Machine-learning estimates for possibly hypothetical materials:

[ML-r2SCAN+rVV10 with HSE06 band edges] triclinic As2S3 (arsenious sulfide) in P-1, N substituting for S (remark: further charges may be stable): transition level above valence band (0/-1) = 0.84 eV
[ML-HSE] trigonal BiSnSbO6 in P-31c, Sn on the Sb site (remark: further charges may be stable): transition level above valence band (0/-1) = 0.00 eV
[ML-HSE] tetragonal AgZn2InTe4 in I-42m, Li substituting for Zn (remark: further charges may be stable): transition level above valence band (0/-1) = 0.04 eV
[ML-DD-RSH-CAM] tetragonal NaBeP in P4/nmm, P monovacancy (remark: further charges may be stable): transition level above valence band (0/-1) = 2.28 eV
[ML-r2SCAN with HSE06 band edges] Cu2MgSnS4 in I-42m, Li on Mg's site (remark: further charges may be stable): transition level above valence band (0/-1) = 0.08 eV
[ML-r2SCAN with HSE06 band edges] In3Al8AsP12 in P1, V on As's site (remark: further charges may be stable): transition level above valence band (0/-1) = 1.01 eV
[ML-r2SCAN with HSE06 band edges] rhombohedral LaAc3Al4O12 in R-3m, N substituting for O (remark: further charges may be stable): transition level above valence band (0/-1) = 1.99 eV
[ML-DD-RSH-CAM] monoclinic Cu2ZnSiTeS3 in Cm, Li substituting for Zn (remark: further charges may be stable): transition level above valence band (0/-1) = 0.10 eV
[ML-HSE] monoclinic CaIn2Si2O8 in P21/c, N substituting for O (remark: further charges may be stable): transition level above valence band (0/-1) = 2.70 eV
[ML-r2SCAN with HSE06 band edges] cubic Ag3Sn2Ge3P6 in I-43m, Si substituting for P (remark: further charges may be stable): transition level above valence band (0/-1) = 0.02 eV
[ML-r2SCAN with HSE06 band edges] orthorhombic BaZn2As2 in Pnma, K substituting for Ba (remark: further charges may be stable): transition level above valence band (0/-1) = 0.03 eV
[ML-r2SCAN with HSE06 band edges] tetragonal AgGaSe2 (silver selenogallate) in I-42d, Ga on the Se site (remark: further charges may be stable): transition level above valence band (0/-1) = 1.17 eV
[ML-r2SCAN with HSE06 band edges] monoclinic Ge2SiO6 in C2/c, Ga substituting for Ge (remark: further charges may be stable): transition level above valence band (0/-1) = 2.27 eV
[ML-r2SCAN with HSE06 band edges] hexagonal Al2Te3 (dialuminum tritelluride) in P61, Te on the Al site (remark: further charges may be stable): transition level above valence band (0/-1) = 0.76 eV
[ML-HSE] monoclinic ordered GeSe0.875S0.125 in Cc, native S interstitial (remark: further charges may be stable): transition level above valence band (0/-1) = 0.89 eV
[ML-HSE] Be5Te3Se2 in I-4m2, N on Te's site (remark: further charges may be stable): transition level above valence band (0/-1) = 0.07 eV